Surrogate-model predictions

[estimated r2SCAN] TiO2 [I41/amd], interstitial Ta diffusion, anatase, charge +5: migration barrier = 2.36 eV
[ML-predicted HSE06] β-Ga2O3, first-neighbour pair formed by substitutional C on the O site and a single Cl interstitial: complex binding energy, C_O(0) + Cl_i(+1) → C_O–Cl_i(+1) = 1.37 eV
[surrogate HSE06] baddeleyite (ZrO2), Zr vacancy next to Be on the Zr sublattice: binding energy of the -2 complex = 1.01 eV
[estimated HSE06] 4H-SiC [P63mc], interstitial K with a single Ge atom replacing Si as its nearest neighbour: pair binding energy for a Fermi level at the valence band's top = 0.07 eV
[ML-HSE06] h-BN, B_N-Na_B pair: energy gain upon B_N(-1) + Na_B(-2) → B_N–Na_B(-3) = -1.15 eV
[surrogate HSE06] monoclinic HfO2, Ca on Hf's site next to P on Hf's site: binding energy (positive if they attract) (Ca_Hf(0) + P_Hf(+1) + h⁺ → Ca_Hf–P_Hf(+2)) = 1.17 eV
[ML-HSE06] wurtzite GaN, single N interstitial and the Ga_N substitutional defect on neighbouring sites: binding energy (positive if they attract) (Fermi level at the conduction band's bottom) = 0.9 eV
[estimated HSE06] ZrSiO4 [I41/amd], substitutional Sc on the Si sublattice next to an extra, interstitial K atom: binding energy (positive if they attract) (between neutral defects) = 6.16 eV